Estimates for ideal, clean interfaces

Q: What does ML-r2SCAN+rVV10 give for P-3m1 Ti2O(10-10) on Fm-3m SnTe(110) (remark: this method failed a lab check: work of separation)?
A: The work of separation is 2.5 J/m².

Q: What does ML-r2SCAN+rVV10 give for a film of hexagonal BaAg5 (11-21) on tetragonal Hf3Te2 (001)?
A: The work of separation is 0.77 J/m².

Q: What does ML-r2SCAN+rVV10 give for a film of tetragonal zirconium dihydride (112) on cubic Co2MnSi (110)?
A: The work of separation is 2.8 J/m².

Q: What does ML-r2SCAN+rVV10 give for a film of cubic YIr2 (111) on tetragonal CuAu (110)?
A: The work of separation is 3.11 J/m².

Q: What does ML-r2SCAN+rVV10 give for a film of rutile iridium oxide (100) on tetragonal tungsten disilicide (001)?
A: The work of separation is 3.7 J/m².

Q: What does ML-r2SCAN+rVV10 give for a film of rutile iridium oxide (110) on B2 PrMg (100)?
A: The work of separation is 5.3 J/m².

Task: estimate the ML-r2SCAN+rVV10 result for a film of cubic TiRu (100) on monoclinic titanium monoxide (20-1).
Answer: work of separation 5.04 J/m²

Q: What does ML-r2SCAN+rVV10 give for a film of α2-Ti3Al (10-10) on tetragonal manganese(II) fluoride (110) (remark: this method failed a lab check: work of separation)?
A: The work of separation is 2.41 J/m².

Q: What does ML-r2SCAN+rVV10 give for a film of tetragonal hafnium dihydride (101) on anti-ThCr2Si2-type Gd2BiO2 (001)?
A: The work of separation is 1.7 J/m².

Q: What does ML-r2SCAN+rVV10 give for a film of fcc platinum (111) on cubic magnesium sulfide (100) (remark: this method failed a lab check: work of separation)?
A: The work of separation is 1.39 J/m².

Q: What does ML-r2SCAN+rVV10 give for a film of orthorhombic indium vanadate (001) on tetragonal lanthanum oxychloride (001)?
A: The work of separation is 0.78 J/m².

Q: What does ML-r2SCAN+rVV10 give for P63/m Si3N4(0001) on R-3m RbLaO2(0001)?
A: The work of separation is 0.87 J/m².

Q: What does ML-r2SCAN+rVV10 give for a film of hexagonal magnesium diboride (10-10) on orthorhombic palladium monogermanide (011)?
A: The work of separation is 2.17 J/m².

Task: estimate the ML-r2SCAN+rVV10 result for P-3m1 SiTe2(0001) on C2/m TaTe2(20-1).
Answer: work of separation 0.36 J/m²

Q: What does ML-r2SCAN+rVV10 give for a film of cubic lanthanum monotelluride (100) on tetragonal niobium phosphide (001)?
A: The work of separation is 2.29 J/m².

Q: What does ML-r2SCAN+rVV10 give for a film of orthorhombic zirconium monosilicide (010) on D03 triiron aluminide (100)?
A: The work of separation is 3.59 J/m².

Q: What does ML-r2SCAN+rVV10 give for Fm-3m AgBr(100) on I4/mcm RbN3(001)?
A: The work of separation is 0.23 J/m².

Q: What does ML-r2SCAN+rVV10 give for a film of pyrochlore bismuth ruthenate (110) on fcc nickel (100)?
A: The work of separation is 2.54 J/m².

Q: What does ML-r2SCAN+rVV10 give for R-3m KDyS2(10-14) on F-43m SiGe(110)?
A: The work of separation is 0.76 J/m².

Task: estimate the ML-r2SCAN+rVV10 result for Pbcn V2C(110) on Fm-3m BaF2(110) (remark: this method failed a lab check: work of separation).
Answer: work of separation 1.28 J/m²

Q: What does ML-r2SCAN+rVV10 give for Im-3m Fe(110) on P6/mmm TiB2(10-12)?
A: The work of separation is 4.04 J/m².

Q: What does ML-r2SCAN+rVV10 give for a film of orthorhombic scandium digermanide (010) on cubic scandium trialuminide (100)?
A: The work of separation is 2.5 J/m².

Task: estimate the ML-r2SCAN+rVV10 result for a film of orthorhombic sodium tetrafluoroaluminate (010) on orthorhombic lithium triborate (100).
Answer: work of separation 0.52 J/m²

Q: What does ML-r2SCAN+rVV10 give for a film of orthorhombic AuSn4 (001) on hexagonal manganese telluride (10-10) (remark: this method failed a lab check: work of separation)?
A: The work of separation is 0.7 J/m².